# A fitted model's guesses for known or invented materials (not first-principles results)

We ran ML-r²SCAN+rVV10 shifted to the HSE06 gap on Cs₂SnSiBr₃ (space group #107) and found that its direct absorption coefficient at 589 nm is 13 per μm.